Rough figures, taken from calculations and perturbed at random

crystal & symmetry & case & method & remark & result \\
\hline
A-type La2O3 & - & interstitial H adjacent to an O self-interstitial (H_i–O_i) & approximate HSE06 & - & binding energy of the complex (neutral pair from neutral constituents, energy released on pairing) 2.82 eV \\
4H-SiC & P63mc & vanadium (V, which isn't a vacancy) on Si's site next to a vacancy of C & approximate HSE06 & - & (+/0) thermodynamic transition level above the valence band edge 1.47 eV \\
rhombohedral LaAlO3 & - & Mg-for-Al substitution adjacent to interstitial H (Mg_Al–H_i) & approximate HSE06 & - & binding energy of the complex ((Mg_Al-H_i)[0] from Mg_Al[-] + H_i[+], energy released on pairing) 0.53 eV \\
ferroelectric orthorhombic HfO2 & - & N-for-O substitution adjacent to interstitial H (N_O–H_i) & approximate HSE06 & - & binding energy of the complex ((N_O-H_i)[2-] from N_O[-] + H_i[-], energy released on pairing) 0.32 eV \\
AlN & - & Zr-for-Al substitution adjacent to a N self-interstitial (Zr_Al–N_i) & approximate HSE06 & - & binding energy of the complex ((Zr_Al-N_i)[0] from Zr_Al[+] + N_i[-], energy released on pairing) 1.67 eV \\
diamond cubic Si & Fd-3m & Au on Si's site next to Ga on Si's site & approximate HSE06 & - & binding energy of the complex ((Au_Si-Ga_Si)[0] from Au_Si[+] + Ga_Si[-], energy released on pairing) 1.18 eV \\
ZnO & - & In-for-Zn substitution adjacent to a S-for-O substitution (InZn–SO) & approximate HSE06 & - & binding energy of the complex ((In_Zn-S_O)[+] from In_Zn[+] + S_O[0], energy released on pairing) 0.43 eV \\
HfZrO4 & Pc & C-for-O substitution adjacent to a Ta-for-Hf substitution (CO–TaHf), modeled as an ordered alloy & approximate HSE06 & - & (-/3-) thermodynamic transition level below the conduction band edge 0.49 eV \\
BN & F-43m & C-for-N substitution adjacent to a C-for-N substitution (CN–CN) & approximate HSE06 & - & binding energy of the complex ((C_N-C_N)[0] from C_N[0] + C_N[0], energy released on pairing) 1.4 eV \\
β-Si3N4 & P6_3/m & Mg-for-Si substitution adjacent to a Ti-for-Si substitution (MgSi–TiSi) & approximate HSE06 & some electrons of Mg_Si–Ti_Si(-3) may be the host's own & binding energy of the complex ((Mg_Si-Ti_Si)[3-] from Mg_Si[2-] + Ti_Si[-], energy released on pairing) -1.28 eV \\
monoclinic ZrO2 & P21/c & Ga on Zr's site next to N on O's site & approximate HSE06 & Ga_Zr–N_O(+6) may not be converged & (6+/4+) thermodynamic transition level above the valence band edge 0.44 eV \\
diamond (C) & - & P–vacancy pair (PC–VC) & approximate HSE06 & - & (+/0) thermodynamic transition level above the valence band edge -0.02 eV \\
zinc-blende GaAs & F-43m & B on Ga's site next to Te on As's site & approximate HSE06 & - & binding energy of the complex ((B_Ga-Te_As)[+] from B_Ga[0] + Te_As[+], energy released on pairing) -0.25 eV \\
Y2O3 & Ia-3 & Hf hopping between interstitial positions, bixbyite, +2 charge state & approximate HSE06 & - & 3D migration barrier 1.83 eV \\
wurtzite GaN & P63mc & Mn on Ga's site next to interstitial F & approximate HSE06 & Mn_Ga–F_i can rearrange into a lower defect; F_i can rearrange into a lower defect & binding energy of the complex (neutral pair from neutral constituents, energy released on pairing) 2.21 eV \\
BAs & F-43m & Ar hopping between interstitial positions, zinc-blende, neutral & approximate r²SCAN & - & 3D migration barrier 2.19 eV \\
Si2N2O & Cmc21 & F on O's site next to a vacancy of N & approximate HSE06 & F_O–v_N(0) can rearrange into a lower defect; F_O–v_N can rearrange into a lower defect; v_N can rearrange into a lower defect & binding energy of the complex ((F_O-V_N)[0] from F_O[+] + V_N[-], energy released on pairing) 1.7 eV \\
cubic Sc2O3 & Ia-3 & oxygen divacancy (VO–VO) & approximate HSE06 & - & (+/0) thermodynamic transition level above the valence band edge 4.06 eV \\
α-Al2O3 & - & Si-for-Al substitution adjacent to a Ti-for-Al substitution (SiAl–TiAl) & approximate HSE06 & - & (0/-) thermodynamic transition level above the valence band edge 6.88 eV \\
InP & - & Ga-for-P substitution (GaP) & approximate HSE06 & - & (0/-) thermodynamic transition level above the valence band edge 0.82 eV \\
ZnSe & - & Mg hopping between interstitial positions, +2 charge state & approximate r²SCAN & - & 3D migration barrier 0.91 eV \\
2H-WSe2 & - & O-for-Se substitution adjacent to a Re-for-W substitution (OSe–ReW) & approximate HSE06 & the donor level of Re_W is probably too deep & binding energy of the complex ((O_Se-Re_W)[0] from O_Se[0] + Re_W[0], energy released on pairing) -0.15 eV \\
ZnTe & F-43m & La migration by the interstitial mechanism, zinc-blende, charge +3 & approximate HSE06 & The r2SCAN search in the smaller supercell gave a path whose top lies 0.3 eV above this path's highest saddle in that same cell & 3D migration barrier 0.36 eV \\
TiN & - & Au–vacancy pair moving on the Ti sublattice & approximate r²SCAN & - & 3D migration barrier 3.17 eV \\
InGaZnO4 & P2/m & Li on Zn's site next to a vacancy of Ga, an ordered alloy & approximate HSE06 & Li_Zn–v_Ga(0) can rearrange into a lower defect; Li_Zn–v_Ga can rearrange into a lower defect; the host may rearrange around v_Ga(0); v_Ga can rearrange into a lower defect & binding energy of the complex ((Li_Zn-V_Ga)[0] from Li_Zn[0] + V_Ga[0], energy released on pairing) 1.55 eV \\
2H-WS2 & P63/mmc & N on S's site next to a vacancy of S & approximate HSE06 & - & (0/-) thermodynamic transition level above the valence band edge 0.71 eV \\